{"formula": "Sr2CaLa4Th2Mg27", "sg": "P4/mmm", "xc": "ML-r²SCAN", "largest principal value of ωp [eV]": 2.6}
{"formula": "trigonal BaCaPt2Ga2", "sg": "P-3m1, #164", "xc": "ML-r²SCAN", "largest principal value of ωp [eV]": 5.5}